Compound & Symmetry & Case & Functional & Remark & Result \\
\hline
SrIr3Ga2 & P6/mmm & - & ML-r²SCAN & - & imaginary dielectric function ε$_{2}$ (interband only) at 3 eV 6.71 \\
Fm-3m Ar(110) on P42/nmc HfO2(001) & - & - & ML-r²SCAN+rVV10 & - & interface dipole potential -0.43 eV \\
CsCuTe$_{3}$Se & P4/m & - & ML-r²SCAN+rVV10 & - & hole eff. mass (c direction) 1.13 m_e \\
In3Bi & Immm & (110) surface & ML-r²SCAN+rVV10 & - & direction-averaged surface stress (tensile positive) 0.55 N/m \\
SrCa$_{2}$H$_{10}$Os$_{9}$C$_{9}$O$_{14}$ & C2 & - & ML-HSE & - & predicted lowest direct bandgap 2.53 eV \\
CaTe(100) [Fm$\bar{3}$m] covered by MgB$_{2}$(10$\bar{1}$1) [P6/mmm] & - & - & ML-r²SCAN+rVV10 with HSE06 band edges & this method failed a lab check & E$_{F}$ − E$_{v}$ at the interface 1.44 eV \\
Zr$_{6}$O$_{2}$Ag & P4$_{2}$/mnm & - & ML-r²SCAN & - & N(E$_{F}$) 0.531 per eV per atom \\
Al3NdO6 & Ibam & V_O defect & ML-HSE & further charges may be stable; 4f levels left out & (0/-) thermodynamic transition level below the conduction band edge 0.23 eV \\
Fd-3m Bi2Ru2O7(110) on P21/c NdPO4(010) & - & - & ML-r²SCAN+rVV10 with HSE06 band edges & this method failed a lab check; 4f levels left out & E$_{F}$ − E$_{v}$ at the interface 3.40 eV \\
Sc3Pt & Cmcm & - & ML-r²SCAN & - & product of resistivity and electron mean free path along the most favourable axis 15.8 ×10⁻¹⁶ Ω m² \\
Al(110) [Fm$\bar{3}$m] on PbSe(110) [Fm$\bar{3}$m] & - & - & ML-r²SCAN+rVV10 & - & interface dipole potential 0.19 eV \\
CaSnPtGe$_{3}$ & Fmmm & - & ML-r²SCAN & - & R(450 nm) 56.1 % \\